Predictions of a model fitted to DFT for possibly hypothetical materials (not first-principles results).

[ML-r²SCAN+U] rhombohedral Ir2HgNiMn3Ba4O18 in R-3m (remark: without LO-TO splitting): top zone-centre optical mode = 751 cm⁻¹
[ML-r2SCAN meta-GGA] orthorhombic gallium chromium telluride (GaCrTe3) in Pnma, at T = 300 K: isotopically pure κ_ph = 5.8 W/mK
[ML-r²SCAN+rVV10] glassy SnO2-Ga2O3-ZnO-In2O3 (molar ratio 73.1:10.9:12.6:3.4) (remark: a learned potential made the glass): energy of formation = -1.77 eV/atom
[ML-r2SCAN meta-GGA] monoclinic Fe4Co9Rh18 intermetallic in Cm, neutral Rh vacancy, Rh-rich limit: formation enthalpy = 1.34 eV
[ML-r2SCAN meta-GGA] KCo26Ni in P-3: B_0 = 117 GPa
[ML-r2SCAN meta-GGA] CdB12H12 in Cc, at 300 K: isotopically pure κ_ph = 1.03 W/mK
[ML-r2SCAN meta-GGA] triclinic WAlTaNaN13 in P-1: average electron effective mass = 2.9 m₀
[ML-r²SCAN+rVV10 with HSE06 band edges] cubic Rh (110)/tetragonal ZrO2 (100) Schottky contact (remark: this method failed a lab check): n-SBH = 2.27 eV